Machine-learning estimates, not calculations

CrB-type NiB(010) on a pyrite CuS2(100) substrate
functional: surrogate r2SCAN+rVV10
work of separation: 1.17 J/m²

orthorhombic Cu2SnTe3(101) on a trigonal ZrS2(0001) substrate
functional: surrogate r2SCAN+rVV10
remark: this method failed a lab check: work of separation
work of separation: 0.39 J/m²

cubic Mo3Ge(100) on a kesterite-type Cu2ZnSnS4(100) substrate
functional: surrogate r2SCAN+rVV10
remark: this method failed a lab check: work of separation
work of separation: 2.51 J/m²

CsCl-type VTc(110) on an orthorhombic ThS2(100) substrate
functional: surrogate r2SCAN+rVV10
remark: this method failed a lab check: work of separation
work of separation: 2.2 J/m²

tetragonal CoPt(001) on an α-CaF2(110) substrate
functional: surrogate r2SCAN+rVV10
remark: this method failed a lab check: work of separation
work of separation: 0.73 J/m²

orthorhombic TiSi(001) on a rutile-type RuO2(100) substrate
functional: surrogate r2SCAN+rVV10
work of separation: 3.8 J/m²

trigonal Ti3O(0001) on a cubic LaB6(111) substrate
functional: surrogate r2SCAN+rVV10
work of separation: 4.04 J/m²

hexagonal C(0001) on a cubic CsF(110) substrate
functional: surrogate r2SCAN+rVV10
remark: this method failed a lab check: work of separation
work of separation: 0.22 J/m²

Fm-3m Au(111) on Pnma SrTa2O6(100)
functional: surrogate r2SCAN+rVV10
remark: this method failed a lab check: work of separation
work of separation: 0.6 J/m²

Pm-3n Nb3Pt(110) on Pm-3m ThRh3(111)
functional: surrogate r2SCAN+rVV10
work of separation: 4.41 J/m²

orthorhombic V2B3(010) on a cubic ZnGa2O4(100) substrate
functional: surrogate r2SCAN+rVV10
remark: this method failed a lab check: work of separation
work of separation: 3.5 J/m²

monoclinic HfSe3(001) on a tetragonal BiOCl(001) substrate
functional: surrogate r2SCAN+rVV10
work of separation: 0.22 J/m²